In place of calculations or measurements, all entries below give a machine-learned model's estimate of what the named method would yield. Some random noise has been added.

Within ML-HSE06, the pair binding energy (energy of the isolated neutral defects minus that of the neutral pair) for a pair of adjacent defects in SrTiO3 comprising the In-on-Ti substitution and S at a site normally held by O comes to 0.6 eV.
This section concerns rhombohedral LaAlO3 with substitutional Br on the O site sitting right next to vanadium at a site normally held by Al, whose binding energy (cost of moving the two defects far apart, all species neutral) in ML-HSE06 is 0.0 eV.
Checked the ML-HSE06 pair stabilization energy (energy saved by combining two neutral defects into a neutral complex) for Si at a site normally held by Ga and one Ba atom in place of a host Ga atom side by side in Ga2O3 and got 3.4 eV.
If you need the complex binding energy (sum of the two neutral formation energies minus that of the neutral pair) for SiO2 (P3221) with the Fe-on-Si substitution sitting right next to a single Se atom replacing O, ML-HSE06 gives 2.2 eV.
With exchange and correlation described by ML-HSE06, the defect binding energy (pair and separate parts all uncharged, positive means bound) for a complex of the As-on-O substitution and Br substituting for O at nearest-neighbour separation in TiO2 (I41/amd) is 2.6 eV.
For C at a site normally held by O and Nb on the Al sublattice on neighbouring sites in α-Al2O3, the binding energy (drop in energy from two distant neutral defects to one neutral pair) expected from ML-HSE06 is about 6.6 eV.
The value we adopt for the ML-HSE06 pairing energy (isolated neutral defects minus neutral pair, positive if bound) of quartz-type GeO2 with an extra Cu atom between lattice sites sitting right next to a single Co atom replacing Ge is about 4.47 eV.
The ML-HSE06 data give the complex binding energy (sum of the two neutral formation energies minus that of the neutral pair) for Cd occupying one In site in the first coordination shell of a single Mn interstitial in zinc-blende InP as 1.7 eV.
The ML-HSE06 data give the pair binding energy (energy of the isolated neutral defects minus that of the neutral pair) for Si3N4 (P63/m) containing substitutional In on the Si site and a single Si vacancy as nearest neighbours as 2.9 eV.
For one In atom in place of a host La atom immediately neighbouring one W atom in an interstitial position in La2O3 (P-3m1) (remark: all defects neutral), the ML-HSE06 pair binding energy is 2.69 eV.
The ML-HSE06 prediction for the defect-defect binding energy of the nearest-neighbour configuration of substitutional Mn on the La site and Ti at an interstitial site in hexagonal La2O3 (remark: all defects neutral) is 3.8 eV.
In this work, the complex binding energy (sum of the two neutral formation energies minus that of the neutral pair) for the Cl interstitial in the first coordination shell of a single Si atom replacing As in InGaAs2 (P-4m2) at the ML-HSE06 level is 0.93 eV.
